Read every value below as a machine-learned estimate of what the stated method would give, not as a calculation or measurement. Some random noise has been added.

Going by estimated HSE06, the pairing energy (isolated neutral defects minus neutral pair, positive if bound) for a vacancy on the B sublattice with Re on the B sublattice as its nearest neighbour in BAs (F-43m) should be about 1.4 eV.
Q: What is the estimated HSE06 neutral-pair binding energy for S at an interstitial site as a nearest neighbour of the Au interstitial in zircon, ZrSiO4? A: about 1.0 eV.
This section concerns Sc at an interstitial site next to one Ru atom in place of a host Ga atom in wurtzite GaN, whose defect-pair binding energy (all species neutral, positive for attraction) in estimated HSE06 is about 1.42 eV.
At the estimated HSE06 level, the pair binding strength (energy by which the neutral pair lies below its separate neutral constituents) for the first-neighbour pair formed by an extra Al atom on the monolayer and the Ag adatom in monolayer MoS2 is 1.7 eV.
In estimated HSE06, the pair binding energy (neutral charge states, negative if unbound) associated with substitutional Fe on the In site in the first coordination shell of one Br atom in place of a host O atom in In2O3 (Ia-3) is 1.36 eV.
